# Machine-learning estimates

We ran ML-r²SCAN on amorphous Si–Sr–O–N (31.4 at.% Si, 4.7 at.% Sr, 56.9 at.% O and 7 at.% N) (remark: a learned potential made the glass) and found that its predicted energy gap including band tails is 3.77 eV.
We ran ML-r²SCAN on the (0001) surface plane of La₁₄Zr₁₂O₄₅ (P3̄) and found that its IP is 5.49 eV.
We ran ML-r2SCAN with HSE06 band edges on a N_O center in BaMgTe₂O₇ (Ama2) (defect formation energy minimized over growth conditions) (remark: further charges may be stable) and found that its formation energy with the Fermi level at midgap is 3.93 eV.
We ran ML-r²SCAN on Ta₃Mn₈Bi₅ (I4/mmm) and found that its rigidity modulus is 20.3 GPa.
When a film of Sr on diamond(111) is calculated with ML-r2SCAN with HSE06 band edges (remark: this method failed a lab check), the electron injection barrier is 3.82 eV.
We ran ML-r2SCAN+rVV10 on BiN₂F₅ (Immm) and found that its rigidity modulus is 8.7 GPa.
We ran ML-r2SCAN+rVV10 with HSE06 band edges on monoclinic AlGa₃N₄(010) [wurtzite (11-20)] on top of tetragonal CuGaS₂(110) and found that its valence band offset Ev(AlGa₃N₄) − Ev(CuGaS₂) is -1.13 eV.
When CaTb2ZnO5 (P4/mbm) (at 300 K) is calculated with ML-r²SCAN, the κ_lat without phonon-isotope scattering is 2.80 W/(m·K).
When L12 ScRh₃(100) grown on cubic SrHg(100) is calculated with ML-r2SCAN+rVV10 (remark: this method failed a lab check), the work of separation W_sep is 2.97 J/m².
When Mg2Al4Si5O18 (Cccm) is calculated with ML-r²SCAN, the mh is 5.5 m_e.
When the Ca₃Ti–a-Al₂O₃ interface is calculated with ML-r²SCAN (remark: a learned potential made the glass; this method failed a lab check), the EWF is 3.29 eV.
We ran ML-r2SCAN+rVV10 with HSE06 band edges on scheelite-type CaWO₄(001) on top of orthorhombic Sr₂Si(100) and found that its valence band offset Ev(CaWO₄) − Ev(Sr₂Si) is -5.13 eV.
When P₃Sr₃Ni₄N₄ (Immm) is calculated with ML-LDA, the predicted energy gap is 0.00 eV.
We ran ML-r2SCAN+rVV10 on amorphous In–Ca–B–O–N (29.9 at.% In, 8.4 at.% Ca, 8.4 at.% B, 28.3 at.% O and 25.1 at.% N) (remark: a learned potential made the glass) and found that its elastic modulus (E) is 87 GPa.
We ran ML-r²SCAN on Mg₄TiN₄ (P1̄) (temp. 300 K) and found that its κ_lat without phonon-isotope scattering is 12.3 W/(m·K).
We ran ML-r2SCAN+rVV10 on the (010) surface plane of ordered Ba₁.₅Sr₀.₅Ni (C2/m) and found that its WF is 2.41 eV.
We ran ML-r2SCAN+D4 on UO₂(CrO₄) (P2₁/c) and found that its bulk elastic modulus is 24.0 GPa.
We ran ML-r²SCAN on the (01-12) surface of BaSnPd2 (P3m1) and found that its fluorine adsorption energy calculated with the r²SCAN functional is -2.06 eV.
When a V_O center in Ca₄LaO(InO₃)₃ (Cm) is calculated with ML-HSE (remark: further charges may be stable), the trap level Et − Ev (+1/0) is 2.85 eV.
When LiMgSb (P6₃mc) is calculated with ML-r2SCAN+rVV10, the E_form is -0.63 eV/atom.
We ran ML-r²SCAN on the (0001) surface of Sc7In14Fe3SiC14 (P-3m1) and found that its surface energy γ is 0.40 J/m².
We ran ML-r²SCAN on the (001) surface plane of AgBeAlS₃ (Cm) and found that its surface energy γ is 0.55 J/m².
When Nb7V6Fe21 (P63/mmc) is calculated with ML-r²SCAN, the E_form is -0.01 eV/atom.
When the (001) surface plane of Mg₄Pd₅Au (P4/mmm) is calculated with ML-r²SCAN, the surface energy γ is 1.27 J/m².
We ran ML-r²SCAN on Ca₂Zn₃B₂Au₂O₁₀ (Pm) (temperature: 300) and found that its directionally averaged lattice thermal conductivity κl at room temperature for a monoisotopic composition (Peierls–Boltzmann equation, r2SCAN) is 2.45 W/(m·K).
When hexagonal Re(0001) deposited on tetragonal SnO₂(100), coincidence cell 2 is calculated with ML-r2SCAN+rVV10 with HSE06 band edges (remark: this method failed a lab check), the electron injection barrier is -0.33 eV.
We ran ML-r²SCAN on the (100) surface plane of W₃Nb (Pm3̄n) and found that its WF is 4.29 eV.
When orthorhombic Pt₂Ge₃(100) deposited on ε-GaSe(0001) is calculated with ML-r2SCAN+rVV10 with HSE06 band edges (remark: this method failed a lab check), the electron injection barrier is 0.54 eV.
We ran ML-r²SCAN on the (001) surface plane of CaZnGa₂ (Cmcm) and found that its surface energy γ is 0.90 J/m².
When Sr₃CoW₂O₉ (Cmcm) (temp. 300 K) is calculated with ML-r2SCAN+U, the κ_lat without phonon-isotope scattering is 3.03 W/(m·K).
We ran ML-r²SCAN on the Cu(Br) alloy at 900 K and found that its Gibbs energy of GB segregation is -1.09 eV.
When an isolated Y impurity in C (P6₃/mmc) is calculated with ML-r2SCAN+rVV10, the solution energy relative to the elemental solute is 6.16 eV.